Machine-learning estimates, not calculations

[surrogate HSE06] bulk 2H-WSe2, B substituting for W paired with a Ta atom occupying a W site: binding energy associated with B_W(0) + Ta_W(-1) + h⁺ → B_W–Ta_W(0) = 0.46 eV
[ML-HSE06] diamond (C), Al_C-Lu_C complex: Fermi-level-dependent binding energy at mid-gap = 2.54 eV
[surrogate HSE06] alpha-quartz SiO2, complex of Y substituting for Si and B substituting for Si at nearest-neighbour separation: E_B (neutral) = 1.8 eV
[ML-estimated HSE06] wurtzite GaN (space group P63mc), Co_i interstitial beside germanium in place of one gallium atom: binding energy with pair and constituents neutral = -0.36 eV
[surrogate HSE06] monoclinic ZrO2, nearest-neighbor pair of a Ti atom occupying a Zr site and Be substituting for Zr: binding energy when E_F lies at the host's own trapped hole's level = 0.15 eV
[ML-HSE06] zinc-blende InP, Ba on the In sublattice with a single In vacancy as its nearest neighbour: reaction energy gain for Ba_In(-1) + v_In(-1) → Ba_In–v_In(-2) = 0.74 eV
[surrogate HSE06] 4H-SiC, Ga on Si's site next to N on Si's site: reaction energy gain for Ga_Si(-1) + N_Si(0) → Ga_Si–N_Si(-1) = 0.22 eV
[estimated HSE06] Si-I, complex of substitutional N on the Si sublattice and interstitial Cr: binding energy, neutral complex from neutral partners = 2.1 eV
[ML-estimated HSE06] cubic GaAs, N_i-O_i pair: binding energy of the +1 complex = 0.99 eV
[surrogate HSE06] monoclinic HfO2 (space group P21/c), single Hf vacancy and P at a site normally held by Hf on neighbouring sites: binding energy associated with P_Hf(-1) + v_Hf(-4) → P_Hf–v_Hf(-5) = 0.36 eV
[surrogate HSE06] monoclinic Ga2O3, I on O's site next to Zr on Ga's site: energy gain upon I_O(+3) + Zr_Ga(+1) → I_O–Zr_Ga(+4) = -1.02 eV
[ML-estimated HSE06] β-Si3N4, strontium replacing a silicon atom beside indium at a silicon site: binding energy (positive if they attract) (Fermi level at the valence band's top) = 0.78 eV
[ML-HSE06] bulk 2H-MoS2, nearest-neighbor pair of a H_i interstitial and beryllium at a molybdenum site: binding energy (positive if they attract) (between neutral defects) = 1.96 eV
[ML-estimated HSE06] α-BeO, first-neighbour pair formed by the Re_Be substitutional defect and Sc substituting for Be: binding energy (positive if they attract) (Re_Be(0) + Sc_Be(+1) → Re_Be–Sc_Be(+1)) = 0.6 eV
[ML-estimated HSE06] crystalline InGaZnO4, with Ga and Zn ordered in rows, P on the Ga site paired with a vacancy on the O site: complex binding energy with E_F at mid-gap = -0.94 eV
[surrogate HSE06] alpha-quartz GeO2 (space group P3121), substitutional F on the O site immediately neighbouring Ti occupying one Ge site: energy gain upon F_O(-1) + Ti_Ge(0) → F_O–Ti_Ge(-1) = 0.33 eV
[ML-HSE06] α-Al2O3, nearest-neighbor pair of Li in place of one Al atom and a La atom occupying an Al site: neutral-state association energy = 1.46 eV
[ML-HSE06] fluorite CaF2, one W atom in place of a host Ca atom paired with an interstitial C atom at nearest-neighbour distance: complex binding energy for total charge +3 = -0.29 eV
[ML-predicted HSE06] bixbyite Sc2O3, Ca substituting for Sc adjacent to the Cl_i defect: charge-conserving binding energy for Ca_Sc(+1) + Cl_i(+1) → Ca_Sc–Cl_i(+2) = 0.74 eV
[ML-estimated HSE06] HfZrO4 (space group Pc), complex of Ti on the Zr site and a Fe_i interstitial, an ordered alloy: binding energy at E_F = the conduction band's bottom = -0.03 eV